Estimates from a network trained on simulations for materials that may not exist (not first-principles results).

Calculations on Ba2SrUO6 (R3) with ML-r2SCAN meta-GGA yield an electron mass parallel to the c-axis of 42 m_e.